Calculated results with some random noise added

formula	space group	case	theory	remark	result
cubic Sc2O3	Ia-3	N on O's site next to Zr on Sc's site	approximate HSE06	-	(+2/+1) thermodynamic transition level above the valence band edge 2.03 eV
beta-silicon nitride	P6_3/m, #176	Al_Si–C_N center	approximate HSE06	-	(0/−1) thermodynamic transition level above the valence band edge 1.58 eV
silicon	-	Se_Si–Zn_Si center	approximate HSE06	at or just beyond a band edge in HSE06	(0/−1) thermodynamic transition level above the valence band edge 0.93 eV
baddeleyite (zirconium dioxide)	-	Y_Zr–V_O center	approximate HSE06	-	(+1/0) thermodynamic transition level above the valence band edge 3.84 eV
carbon	Fd-3m, #227	Sn_C–Sn_C center	approximate HSE06	Sn_C–Sn_C(+2) may not be converged; Sn_C–Sn_C(+1) may not be converged	(+2/+1) thermodynamic transition level above the valence band edge 0.45 eV
4H-silicon carbide	-	Cl_C–V_C center	approximate HSE06	Cl_C–v_C(+1) has rearranged away from the named sites; Cl_C–v_C(0) has rearranged away from the named sites	(+1/0) thermodynamic transition level above the valence band edge 2.44 eV
gallium nitride	-	Li_Ga–P_N center	approximate HSE06	Li_Ga–P_N(+4) can rearrange into a lower defect; Li_Ga–P_N(+4) has rearranged away from the named sites; Li_Ga–P_N(+2) can rearrange into a lower defect; Li_Ga–P_N can rearrange into a lower defect	(+4/+2) thermodynamic transition level above the valence band edge 0.11 eV
α-aluminum oxide	R-3c, #167	Ca_Al–Ge_Al center	approximate HSE06	some electrons of Ca_Al–Ge_Al(-3) may be the host's own	(−2/−3) thermodynamic transition level above the valence band edge 8.5 eV
zinc oxide	-	Li_Zn–S_O center	approximate HSE06	Li_Zn–S_O(+5) can rearrange into a lower defect; Li_Zn–S_O(+5) may not be converged; Li_Zn–S_O(+3) has rearranged away from the named sites; Li_Zn–S_O(+3) may not be converged	(+5/+3) thermodynamic transition level above the valence band edge -0.2 eV
hafnia	Pca2_1, #29	Ta_Hf–H_i center	approximate HSE06	some electrons of Ta_Hf–H_i(-5) may be the host's own; some electrons of Ta_Hf–H_i(-6) may be the host's own; Ta_Hf–H_i(-6) may not be converged	(−5/−6) thermodynamic transition level above the valence band edge 5.55 eV
zinc-blende boron nitride	-	S_N center	approximate HSE06	at or just beyond a band edge in HSE06	(+1/−1) thermodynamic transition level above the valence band edge 5.9 eV
zinc-blende SiGe	-	P_Si–V_Si center, an ordered alloy	approximate HSE06	P_Si–v_Si(+1) can rearrange into a lower defect; P_Si–v_Si can rearrange into a lower defect; at or just beyond a band edge in HSE06	(+2/+1) thermodynamic transition level above the valence band edge 0.01 eV